# Output of a DFT surrogate for real and hypothetical materials

Q: What does ML-r2SCAN+rVV10 with HSE06 band edges give for the cubic cesium lead bromide (110)/tantalum oxynitride (100) heterojunction?
A: The conduction band offset Ec(film) − Ec(substrate) is 0.0 eV.